Surrogate-model predictions

Crystal; Method; Remark; Separation work [J/m^2]
Pmmn Cu3Al(021) on P63/mmc BN(0001); ML-estimated r2SCAN+rVV10; this method failed a lab check: work of separation; 0.47
P4/mmm TaRu(101) on Fm-3m SrTe(100); ML-estimated r2SCAN+rVV10; this method failed a lab check: work of separation; 1.38